According to ML-r2SCAN+U, SrFe10O15 (Cmce) has a hole effective mass mp* of 10.7 m₀.

At the ML-r2SCAN+U level, Tl2MnCl6 (Fm-3m) shows a hole effective mass mp* of 1.49 m₀.

At the ML-r2SCAN+rVV10 level, Al2Ga2Ge2Se11 (Fddd) shows a hole effective mass mp* of 1.67 m₀.

At the ML-r2SCAN+rVV10, averaged at 300 K level, SrSO4 (strontium sulfate) (Cmcm) shows an average effective mass of holes of 4.0 m₀.

According to ML-r2SCAN, BiNd7O12 (C2/c) has a hole effective mass mp* of 4.8 m₀.

According to ML-r2SCAN+U, Na3GdMn3O3(SbO4)3 (P-43m) has a hole effective mass mp* of 2.55 m₀.

At the ML-r2SCAN level, CuCdInS3 (Cm) shows a hole effective mass mp* of 0.89 m₀.

According to ML-r2SCAN+rVV10, C2H10Co2F4N2O6P2 (C2/c) has a hole effective mass mp* of 22.9 m₀.

At the ML-r2SCAN+rVV10 level, FrNaMgSe2 (I-4m2) shows a hole effective mass mp* of 1.72 m₀.

At the ML-r2SCAN+rVV10 level, NaSrGeSe (C2) shows a hole effective mass mp* of 1.15 m₀.

According to ML-r2SCAN+U, Fe2SF2 (C2/c) has a hole effective mass mp* of 7.5 m₀.

At the ML-r2SCAN+rVV10 level, Cs2ThF6 (Fm-3m) shows a hole effective mass mp* of 9.0 m₀.